Approximate values from a learned model for materials that may not exist (not first-principles results)

ML-r2SCAN run on Al3Mn2Pd in P4/mmm finished: opaque-surface solar absorptance α_sol = 41.0 %
ML-r2SCAN run on hexagonal La₃BiN in P6₃/mmc, #194 finished: opaque-surface solar absorptance α_sol = 52.4 %
ML-r2SCAN run on tetragonal Ag₁₂InSn₃ in P4/mmm, #123 finished: opaque-surface solar absorptance α_sol = 18.0 %
ML-r2SCAN run on monoclinic NbMn₂Pd₈ in C2/m, #12 finished: opaque-surface solar absorptance α_sol = 37.6 %
ML-r2SCAN run on tetragonal Au₄IrCu₇ in P4bm, #100 finished: opaque-surface solar absorptance α_sol = 27.7 %
ML-r2SCAN run on tetragonal Sc₄In₂N in I4₁/amd, #141 finished: opaque-surface solar absorptance α_sol = 48.7 %
ML-r2SCAN run on orthorhombic Hf₇ZrTa₁₀Nb₂ in Pmn2₁, #31 finished: opaque-surface solar absorptance α_sol = 35.1 %
ML-r2SCAN+rVV10 run on monoclinic Cs₃IrP₂ in C2/c, #15 finished: opaque-surface solar absorptance α_sol = 72.9 %
ML-r2SCAN run on rhombohedral YIn₂Ag₂Sn₂ in R3m, #160 finished: opaque-surface solar absorptance α_sol = 33.5 %
ML-r2SCAN run on trigonal Sr₃Pd₉B₂As in P3̄m1, #164 finished: opaque-surface solar absorptance α_sol = 47.2 %
ML-r2SCAN run on orthorhombic Y₄BSe₃ in Cmmm, #65 finished: opaque-surface solar absorptance α_sol = 63.8 %
ML-r2SCAN run on Ti6PtGa2 in P-62m finished: opaque-surface solar absorptance α_sol = 43.8 %